Approximate values: calculated results with some random noise added.

For a system consisting of a Mg substitutional on Hf neighboring a C substitutional on O in ferroelectric orthorhombic HfO2, the approximate hybrid DFT (HSE06) metastable transition level ε(+3/+2) measured down from the CBM is 4.60 eV.
The metastable transition level ε(0/−1) measured down from the CBM that approximate hybrid DFT (HSE06) assigns to a Si substitutional on Al neighboring a Ga substitutional on Al in α-Al2O3 (R-3c) is 1.43 eV.
Turning to interstitial Cu neighboring a Ba substitutional on Hf in monoclinic HfO2 (P2_1/c), the approximate hybrid DFT (HSE06) metastable transition level ε(−1/−2) measured down from the CBM amounts to 0.37 eV.
This section concerns interstitial H in rock-salt MgO, whose metastable transition level ε(+1/0) measured down from the CBM in approximate hybrid DFT (HSE06) is about 1.19 eV.
Note that the approximate hybrid DFT (HSE06) metastable transition level ε(−1/−2) measured down from the CBM for interstitial H neighboring a B substitutional on Si in beta-Si3N4 is 2.8 eV.
Checked the approximate hybrid DFT (HSE06) metastable transition level ε(0/−1) measured down from the CBM for interstitial O next to interstitial O in hexagonal La2O3 (P-3m1) and got about 2.9 eV.
With the approximate hybrid DFT (HSE06) functional, the metastable transition level ε(+1/0) measured down from the CBM for a Ti substitutional on Mg neighboring a Ga substitutional on Mg in periclase (MgO) works out to about 1.0 eV.
System: a Ta substitutional on Hf neighboring a Mg substitutional on Hf in HfZrO4 (Pc, an ordered alloy); functional: approximate hybrid DFT (HSE06); metastable transition level ε(−2/−3) measured down from the CBM: -0.19 eV.
Result for a Mg substitutional on Hf neighboring a Mg substitutional on Hf in monoclinic HfO2, approximate hybrid DFT (HSE06) level, metastable transition level ε(−2/−3) measured down from the CBM: about 3.6 eV.
The approximate hybrid DFT (HSE06) metastable transition level ε(0/−1) measured down from the CBM for interstitial H neighboring a Mg substitutional on Al in wurtzite AlN is 0.38 eV.
Applied to interstitial H neighboring a Mg substitutional on Si in low quartz (SiO2) (remark: Mg_Si–H_i(-3) is lower with its parts further apart; the host may rearrange around Mg_Si–H_i(-3); Mg_Si–H_i(-3) may not be converged), approximate hybrid DFT (HSE06) gives the metastable transition level ε(−2/−3) measured down from the CBM as about 1.57 eV.
Method: approximate hybrid DFT (HSE06); property: metastable transition level ε(+3/+2) measured down from the CBM; structure: a Mg substitutional on Ga neighboring a C substitutional on N in wurtzite GaN (P6_3mc); value: about 2.9 eV.
Approximate hybrid DFT (HSE06) metastable transition level ε(−1/−2) measured down from the CBM for a Sc substitutional on Hf neighboring a F substitutional on O in ferroelectric orthorhombic HfO2: about -0.26 eV.
For the metastable transition level ε(0/−1) measured down from the CBM for a Si substitutional on Y neighboring a Ge substitutional on Y in cubic Y2O3, the approximate hybrid DFT (HSE06) value is 1.04 eV.
